Machine-learning estimates, not calculations

formula; theory; remark; work of separation [J m⁻²]
Fm-3m TiN(100) on Fm-3m NdSb(100); estimated r2SCAN+rVV10; -; 0.9
R-3m Bi3Se4(0001) on Fm-3m TaN(100); estimated r2SCAN+rVV10; -; 1.33
Pm-3m BaZrO₃(100) covered by Pm-3m NbO(100); estimated r2SCAN+rVV10; this method failed a lab check: work of separation; 3.46
P4₂/mnm GeO₂(110) covered by I4/mmm Cs₂HgO₂(110); estimated r2SCAN+rVV10; -; 0.61
Fm-3m GeTe(100) covered by P6/mmm ThNi₂(0001); estimated r2SCAN+rVV10; this method failed a lab check: work of separation; 2.79
P4/mmm TiAlN₂(001) [rock salt (100)] covered by R-3m PtCoO₂(0001); estimated r2SCAN+rVV10; -; 5.11
P4₂/m PdS(110) covered by Fm-3m Cu(111); estimated r2SCAN+rVV10; this method failed a lab check: work of separation; 1.67
P-62m TaN(10-10) covered by Cmcm BaPd(010); estimated r2SCAN+rVV10; -; 2.28
Pnma PtSi(101) covered by Pnma Ru₂Si(001); estimated r2SCAN+rVV10; -; 3.44
Fddd TiSi₂(010) covered by Fddd TiGe₂(010); estimated r2SCAN+rVV10; -; 2.83
P6/mmm NbAu2(10-11) on P63/mmc Mg(0001); estimated r2SCAN+rVV10; -; 2.63
Fm-3m SrS(100) covered by P4/mbm Mo₃B₂(201); estimated r2SCAN+rVV10; this method failed a lab check: work of separation; 1.06